Surrogate-model predictions

formula & functional & remark & result \\
\hline
aluminum fluoride (10-14) [R-3c] on top of phosphorus pentoxide (100) [Pnma] & ML-r²SCAN+rVV10 & - & ideal work of separation (W_sep) 0.87 J/m2 \\
Bi(0001) on WSi2(110) (molybdenum disilicide structure) & ML-r²SCAN+rVV10 & this method has passed no lab check, and failed one on pairs that react & separation work 1.2 J/m2 \\
P-3m1 CaMg2Bi2(0001) on P63/mmc Sc2O2S(0001) & ML-r²SCAN+rVV10 & - & ideal work of separation (W_sep) 0.67 J/m2 \\
P63/mmc Os(0001) on I4/mmm In(110) & ML-r²SCAN+rVV10 & - & ideal work of separation (W_sep) 2.97 J/m2 \\